Nb3TaC2As2 [P3m1]; ML-r²SCAN; bulk modulus: 224 GPa